# Predictions of a model fitted to DFT for real and hypothetical materials

PdCaAs (P6̄m2), calcium vacancy diffusion, path: the easiest by ML-r²SCAN+rVV10 on a learned potential's paths → barrier height for migration 1.64 eV
LuZnON (P3m1), (112̄0) face by ML-r²SCAN+rVV10 → ionization energy 4.28 eV
Tc₂ZrTi (Fm3̄m), (211) face by ML-r²SCAN → work function φ 3.79 eV
Ni3Se4O10Cl2 (C2/m), (010) surface, from the bulk band edges by ML-HSE → ionization energy 7.56 eV
KGaI4 (P21/c), (100) surface, from the bulk band edges by ML-HSE → ionization energy 6.82 eV
Ge₃₂Si₆As₁₁Te₅₁ glass (at.%) by ML-r²SCAN with HSE06's shift (remark: a learned potential made the glass; this method failed a lab check) → predicted Tauc gap 0.56 eV
CoNi7Cu4 (P42/nmc) by ML-r²SCAN → predicted E_g 0.00 eV
Bi₃₂Te₃₉S₂₉ glass (at.%) by ML-r²SCAN with HSE06's shift (remark: a learned potential made the glass; this method failed a lab check) → predicted Tauc gap 0.99 eV
ZnSe₀.₆₈₇₅Te₀.₃₁₂₅/In₀.₃₁₂₅Al₀.₆₈₇₅As interface, (001) orientation, at the in-plane lattice constant of Bi by ML-HSE06 + spin-orbit coupling (remark: this method failed a lab check) → valence-band edge of ZnSe₀.₆₈₇₅Te₀.₃₁₂₅ above that of In₀.₃₁₂₅Al₀.₆₈₇₅As -0.16 eV
BiTlKF₆ (P2₁/c) by ML-HSE → predicted E_g 3.21 eV
C₉H₆FNO₂ (P2₁/c) by ML-r²SCAN → α_V/3 at 300 K 20.5 ×10⁻⁶ K⁻¹
amorphous In67Hf33 oxide by ML-r²SCAN+rVV10 (remark: a learned potential made the glass) → Young's modulus of elasticity 117 GPa
Ga₂Ti₆N (Fm3̄m), (110) face by ML-r²SCAN → work function φ 3.53 eV
Pt₆NiS (Fm3̄m) by ML-GGA-PBEsol → bulk modulus 240 GPa
GeSb₂Se₆ (C2/m), (101̄) face by ML-r²SCAN → work function φ 5.33 eV
Zn₂TiZr (Aea2) by ML-r²SCAN → bulk modulus 111 GPa
As₁₂Sb₂₂Te₃₅Se₃₁ glass (at.%) by ML-HSE (remark: a learned potential made the glass) → predicted band gap (tail states excluded) 1.42 eV
(SiO₂)₀.₆₄₁(ZrO₂)₀.₂₂₈(P₂O₅)₀.₀₈₇(BaO)₀.₀₄₃ glass by ML-r²SCAN+rVV10 (remark: a learned potential made the glass) → Young's modulus of elasticity 63 GPa
molybdenum (110) on a Sr-terminated strontium molybdate(IV) (001) substrate by ML-r²SCAN+rVV10 (remark: this method failed a lab check) → work of separation 1.36 J/m2
zinc chromite (100) [Fd3̄m] with an indium arsenide (110) [F4̄3m] overlayer by ML-r²SCAN+rVV10 with HSE06 band edges → valence-band edge of InAs above that of ZnCr₂O₄ 1.75 eV
elemental rhodium, Al at infinite dilution by ML-r²SCAN → solution energy relative to the elemental solute -2.01 eV
amorphous Al56Si32Ba12 oxide by ML-r²SCAN+rVV10 (remark: a learned potential made the glass) → ΔE_form -3.17 eV per atom
AlHfC (Pmma) by ML-r²SCAN → intraband plasma frequency 4.36 eV
Ga₁₂BPd (P6̄m2), (202̄1) face by ML-r²SCAN → work function φ 4.25 eV